Formula, Space group, System, Method, Remark, Result
BCuNb2O7Br, P4/mmm, "(001) surface, from the bulk band edges", ML-DFT (r2SCAN), -, ionization potential (IP) 7.19 eV
ordered TaIn0.75Ga0.25F6, P-31m, -, ML-r2SCAN+rVV10, -, E_f -3.10 eV atom⁻¹
CaMo2Si2C, P4/mmm, -, ML-DFT (r2SCAN), -, predicted VBM–CBM gap 0.00 eV
Al3Si2P3, R3m, -, ML-DFT (r2SCAN), -, "κL (avg., isotopically pure, 300 K, r2SCAN-BTE) 64 W/(m·K)"
SrPdAg3, Amm2, -, ML-DFT (r2SCAN), -, plasma frequency ωp 4.74 eV
amorphous Nb93Hf2Si5 at 3.424 g/cm³, -, -, ML-r2SCAN+rVV10, a learned potential made the glass, energy of formation ΔEf 0.36 eV atom⁻¹
Ta5GeB2, I4/mcm, (112) facet, an ML model of the study of adsorption in HSE06+D4 (starting from r2SCAN's structures), -, CO adsorption energy (HSE06+D4) -3.23 eV
Ba2Sb2O5, P2_1/c, vacant O site, ML-r2SCAN with HSE06 band edges, further charges may be stable, transition level ε(-1/0) measured from the VBM 2.83 eV
TaCoSn, P-62m, -, ML-DFT (r2SCAN), -, shear elastic modulus 69 GPa
SrBr2F4, Fddd, -, ML-PBE0, -, ε(0) 9.9
a-GaAsSe (atomic ratio Ga:As:Se = 5:17:78), -, -, ML-r2SCAN+D3, a learned potential made the glass, per-atom formation energy -0.03 eV atom⁻¹
Ru (0001) (P6_3/mmc) deposited on BiSe2 (100) (C2/m), -, -, ML-r2SCAN+rVV10, this method failed a lab check, ideal work of separation (W_sep) 2.70 J/m2